Surrogate-model predictions

estimated r²SCAN+rVV10 run on L10 NbIr(100)/tetragonal Zr3Ge(100) finished: work of separation (WoS) = 5.12 J/m²
estimated r²SCAN+rVV10 run on tetragonal molybdenum dioxide (100)/tetragonal barium titanate (100) (remark: this method failed a lab check: work of separation) finished: work of separation (WoS) = 1.03 J/m²
estimated r²SCAN+rVV10 run on P42/mnm RuO2(101) on P4/mmm NbRu(111) finished: work of separation (WoS) = 4.03 J/m²
estimated r²SCAN+rVV10 run on orthorhombic Nb3B4(001)/trigonal lanthanum oxide (0001) (remark: this method failed a lab check: work of separation) finished: work of separation (WoS) = 2.19 J/m²
estimated r²SCAN+rVV10 run on fcc palladium(111)/cubic magnesium aluminate (100) (remark: this method failed a lab check: work of separation) finished: work of separation (WoS) = 1.39 J/m²
estimated r²SCAN+rVV10 run on hcp thallium(0001)/cubic gallium antimonide (110) (remark: this method failed a lab check: work of separation) finished: work of separation (WoS) = 0.59 J/m²
estimated r²SCAN+rVV10 run on cubic potassium chloride (100)/antifluorite sodium telluride (111) finished: work of separation (WoS) = 0.31 J/m²
estimated r²SCAN+rVV10 run on hcp osmium(10-10)/α-Mg3Sb2(10-11) (remark: this method failed a lab check: work of separation) finished: work of separation (WoS) = 2.33 J/m²
estimated r²SCAN+rVV10 run on Fm-3m Cu(110) on P63mc CuI(11-20) (remark: this method failed a lab check: work of separation) finished: work of separation (WoS) = 1.2 J/m²
estimated r²SCAN+rVV10 run on Cmcm NiB(111) on Fm-3m ThN(111) finished: work of separation (WoS) = 3.82 J/m²
estimated r²SCAN+rVV10 run on AlB2-type yttrium disilicide (11-20)/orthorhombic Ag2BaSnS4(100) (remark: this method failed a lab check: work of separation) finished: work of separation (WoS) = 0.99 J/m²
estimated r²SCAN+rVV10 run on B2 VTc(100)/cubic TbHg(110) finished: work of separation (WoS) = 3.32 J/m²
estimated r²SCAN+rVV10 run on cubic cobalt(II) oxide (100)/cubic sodium bromide (100) finished: work of separation (WoS) = 0.43 J/m²
estimated r²SCAN+rVV10 run on tetragonal niobium phosphide (001)/cubic niobium carbide (100) finished: work of separation (WoS) = 3.14 J/m²
estimated r²SCAN+rVV10 run on Im-3m Cs(111) on Cmce Ga(001) finished: work of separation (WoS) = 0.97 J/m²
estimated r²SCAN+rVV10 run on hexagonal Pt2B(0001)/trigonal magnesium iodide (0001) (remark: this method failed a lab check: work of separation) finished: work of separation (WoS) = 0.54 J/m²
estimated r²SCAN+rVV10 run on I4/mmm KrF2(101) on P-3m1 Hf2N2S(01-11) finished: work of separation (WoS) = 1.77 J/m²
estimated r²SCAN+rVV10 run on tetragonal FeNi(001)/antifluorite magnesium silicide (110) (remark: this method failed a lab check: work of separation) finished: work of separation (WoS) = 2.75 J/m²
estimated r²SCAN+rVV10 run on Fm-3m Cu(111) on P42/nmc ZrO2(001) (remark: this method failed a lab check: work of separation) finished: work of separation (WoS) = 0.89 J/m²
estimated r²SCAN+rVV10 run on antiperovskite Ti3AlN(110)/tetragonal lanthanum oxytelluride (103) (remark: this method failed a lab check: work of separation) finished: work of separation (WoS) = 1.88 J/m²
estimated r²SCAN+rVV10 run on Pm-3m ZrRu(110) on Fm-3m CaSe(100) (remark: this method failed a lab check: work of separation) finished: work of separation (WoS) = 1.26 J/m²
estimated r²SCAN+rVV10 run on lanthanum(111) on top of sodium fluoride (001) (remark: this method failed a lab check: a work of adhesion's change between two substrates) finished: interfacial cleavage energy = 0.5 J/m²
estimated r²SCAN+rVV10 run on tetragonal molybdenum disilicide (110)/cubic gallium antimonide (111)A (remark: this method failed a lab check: work of separation) finished: work of separation (WoS) = 1.63 J/m²
estimated r²SCAN+rVV10 run on titanium aluminide (101) on top of α-silicon nitride-structured silicon nitride (0001) (remark: this method failed its lab check) finished: interfacial cleavage energy = 2.88 J/m²